Formula & Symmetry & Theory & Energy width ΔE of the hyperbolic window [eV] \\
\hline
LuCoIr5 & P4/mmm & ML-r2SCAN & 0.000 \\
ZrTlRu$_{2}$ & #123 & ML-r2SCAN & 0.000 \\
Ni3Re & R-3m & ML-r2SCAN & 0.000 \\
Nb5S2Sb & I4/mcm & ML-r2SCAN & 0.000 \\
Ru$_{4}$IrIn$_{5}$ & #123 & ML-r2SCAN & 0.000 \\
La$_{2}$Pt$_{4}$Ge$_{3}$P & #115 & ML-r2SCAN & 0.000 \\
Sc$_{3}$SiSnMo & #65 & ML-r2SCAN & 0.000 \\
Si5NTe4 & I4 & ML-r2SCAN+rVV10 & 0.010 \\
ZrMo$_{3}$Fe$_{2}$ & #42 & ML-r2SCAN & 0.000 \\
CaLaMgAg & #25 & ML-r2SCAN & 0.000 \\
BeNb$_{3}$V$_{4}$Ru$_{4}$ & #194 & ML-r2SCAN & 0.000 \\
Nb2Co & P42/mnm & ML-r2SCAN & 0.000 \\
Ca6Pt5Cu & Immm & ML-r2SCAN & 0.000 \\
ZrNi4As2 & P42/mnm & ML-r2SCAN & 0.000 \\
Ti$_{16}$SbP$_{7}$ & #97 & ML-r2SCAN & 0.000 \\
CoAu2Ge & Cmcm & ML-r2SCAN & 0.000 \\
Na2LiAl9V39 & I4/mcm & ML-r2SCAN & 0.000 \\
Sc6Ti4Ni3Pt3 & Immm & ML-r2SCAN & 0.000 \\
Mg$_{3}$TiAg$_{3}$Ir$_{2}$ & #12 & ML-r2SCAN & 0.000 \\
Ti$_{3}$Pd$_{4}$Mg & #123 & ML-r2SCAN & 0.000 \\
Ca$_{6}$MgAl & #139 & ML-r2SCAN & 0.000 \\
Sc$_{5}$N$_{6}$ & #193 & ML-r2SCAN & 0.045 \\
Mg$_{12}$Ti$_{6}$Al$_{2}$Sn$_{3}$Ge & #119 & ML-r2SCAN & 0.000 \\
Sc4RuCu3 & P4/mmm & ML-r2SCAN & 0.000 \\
PuY$_{3}$S$_{4}$ & #47 & ML-r2SCAN & 0.000 \\
LaCu2Ge2 & I4/mmm & ML-r2SCAN & 0.000 \\
SrPd3Si2 & P63/mmc & ML-r2SCAN & 0.508 \\
Sc$_{8}$TcCu$_{2}$ & #143 & ML-r2SCAN & 0.000 \\
Ca8Ga2Ag3Sn14Cl9 & R3m & ML-r2SCAN & 0.168 \\
P$_{4}$Au$_{2}$CBi & #164 & ML-r2SCAN & 0.001 \\
Na$_{2}$CaLuMg$_{2}$S$_{3}$ & #119 & ML-r2SCAN & 0.428 \\
La2Pd2Sr3 & C2/m & ML-r2SCAN & 0.000 \\